crystal, symmetry, method, IR intensity summed over all modes [km/mol]
Rb2AsP7N14, #4, ML-r2SCAN and HSE06, 29894
Mn3K2S4, #13, ML-r2SCAN+rVV10 and r2SCAN, 1642
AlF3, #63, ML-r²SCAN, 1447
MgSiO3, #4, ML-r²SCAN, 3293
NbTl2O3F, #107, ML-r2SCAN+rVV10 and r2SCAN, 8567
CrScO3, #221, ML-r2SCAN+U and HSE06, 5464
Si2H4N8O2Co, C2/c, ML-r2SCAN+rVV10 and r2SCAN, 14086
RbYSrSe3, #63, ML-r²SCAN, 1268
InGeSbO6, #102, ML-r2SCAN and HSE06, 6926
Ca2BaF6, #139, ML-r²SCAN, 2292
CrTlSr3O6, #2, ML-r2SCAN+U and HSE06, 7459
UO3, Cmcm, ML-r²SCAN, 5330